Rough figures, taken from calculations and perturbed at random

c-boron nitride, boron vacancy paired with carbon substituting for nitrogen (V_B–C_N) by approximate HSE (remark: C_N–v_B(-3) may not be converged; C_N–v_B can rearrange into a lower defect) → ε(-2/-3) − Ev 4.87 eV
germanium dioxide (space group #136), diffusion of interstitial helium, rutile, q=0 by approximate r²SCAN → Em along [0 0 1] 0.57 eV
α-alumina (space group #167), titanium substituting for aluminum paired with fluorine substituting for oxygen (Ti_Al–F_O) by approximate HSE → complex binding energy for neutral pair from neutral constituents (> 0 is attractive) 2.66 eV
zinc oxide, oxygen vacancy (V_O) by approximate HSE → ε(+2/0) − Ev 1.48 eV